Estimates for ideal, clean interfaces

We ran ML-estimated r2SCAN+rVV10 on the YNi₂(110)/Nb₂Se(001) interface and found that its ideal work of separation (W_sep) is 2.5 J/m². When P42/mnm MnF2(100) on Pmmm KAuO2(010) is calculated with ML-estimated r2SCAN+rVV10, the ideal work of separation (W_sep) is 0.2 J/m². We ran ML-estimated r2SCAN+rVV10 on the LaMg₂(110)/CuAl(112̄) interface and found that its ideal work of separation (W_sep) is 2.7 J/m². When the YZn(100)/hexagonal gallium nitride (101̄0) interface is calculated with ML-estimated r2SCAN+rVV10 (remark: this method failed a lab check: work of separation), the ideal work of separation (W_sep) is 2.6 J/m².